Values estimated by a neural network for materials that may not exist.

According to ML-r2SCAN, a (110) slab of CaO32Sc7SeV7 in #42 has a surface formation energy of 0.77 J m-2.
According to ML-RPBE, a (0001) slab of C5Mo3Zr2 in #194 has a DFT-RPBE OH adsorption energy of -1.64 eV.
At the ML-DD-r2SCANH with spin-orbit coupling level, Cu2Fr2Te4Th in #12 shows an estimated band gap of 1.28 eV.
At the ML-r2SCAN and r2SCAN+rVV10 level, Ge3S5Se2 in #57 shows a static k value of 6.8.